Predictions of a model fitted to DFT for real and hypothetical materials (not first-principles results)

[ML-DFT (r2SCAN)] Ga1 O3 Ti1 (P3̄1m, no. 162): effective mass of holes = 0.9 m0
[ML-hybrid DFT (HSE06)] Bi2 Mg1 O4 (C2/m, no. 12), (100) slab, from the bulk band edges: ionization potential = 5.3 eV
[ML-DFT (r2SCAN)] Pd3 Pt2 Y1 (Cmmm, no. 65): bulk elastic modulus = 173 GPa
[ML-r2SCAN+rVV10] Al2 Cu1 Na1 S4 (Pmn2₁, no. 31), (210) slab: ionization potential = 5.1 eV
[ML-hybrid DFT (HSE06)] lutetium orthophosphate (LuPO₄) (I4₁/a, no. 88), (001) slab, from the bulk band edges: ionization potential = 8.9 eV
[ML-hybrid DFT (HSE06)] Al1 Cs9 O4 (P4/mmm, no. 123): estimated energy band gap = 0.0 eV
[ML-DFT (r2SCAN)] C1 Cu1 Ga1 K1 O7 V1 (P1̄, no. 2): effective mass of holes = 14 m0
[ML-r2SCAN+rVV10 with HSE06 band edges] monolayer WSi2N4 on In(001) (remark: this method failed a lab check): electron injection barrier = 0.9 eV
[ML-r2SCAN, quasi-harmonic to first order] N16 W4 Y7 Zr1 (P1̄, no. 2): mean linear thermal expansion coefficient at 300 K from r2SCAN = 6 10⁻⁶/K
[ML-r2SCAN+rVV10 with HSE06 band edges] ML tin monoxide on an aluminum(110) electrode (remark: this method failed a lab check): electron injection barrier = 1.6 eV
[ML-DFT (r2SCAN)] B1 N3 Zn3 (P4/mmm, no. 123), (110) slab, from the bulk band edges: ionization potential = 4.0 eV
[ML-r2SCAN with HSE06's shift] amorphous Ge26As40Se31Te3 (remark: a learned potential made the glass; this method failed a lab check): estimated Tauc bandgap E_g = 1.0 eV